ML estimates for possibly hypothetical materials.

| Formula | Space group | Case | Theory | Remark | Result |
|---|---|---|---|---|---|
| Bi(0001) deposited on VC(110) (rock salt type) | - | - | ML-r2SCAN+rVV10 | this method failed a lab check | work of separation 1.52 J m-2 |
| BeHgSi$_{2}$As$_{4}$ | I$\bar{4}$ | - | ML-r2SCANh | - | electronic dielectric constant 11.3 |
| V(110) deposited on La$_{2}$O$_{3}$(0001) (A-type sesquioxide type) | - | - | ML-r2SCAN+rVV10 with HSE06 band edges | - | Schottky barrier to the conduction band 0.91 eV |
| a-Si–As–Sb–Te–Se (24 at.% Si, 13 at.% As, 19 at.% Sb, 20 at.% Te and 24 at.% Se) | - | - | ML-r2SCAN+D3 | a learned potential made the glass | predicted E$_{g}$ excluding tail states 1.36 eV |
| CdGe$_{6}$Se$_{3}$S$_{12}$ | P4$_{3}$ | point defect C$_{\mathrm{S}}$ | ML-r2SCAN+rVV10 with HSE06 band edges | further charges may be stable | (0/−1) CTL above the VBM 1.43 eV |
| amorphous Zn74Ga14In12 oxide | - | - | ML-r2SCAN+rVV10 | a learned potential made the glass | tensile modulus 94 GPa |
| Im-3m Mo(100) on P-421m AgYTe2(001) | - | - | ML-r2SCAN+rVV10 with HSE06 band edges | this method failed a lab check | Schottky barrier to the conduction band 0.43 eV |
| CdZnInSF$_{5}$ | P2$_{1}$/c | - | ML-r2SCAN+rVV10, without spin-orbit coupling, over all directions | - | CBM effective mass 0.40 m_e |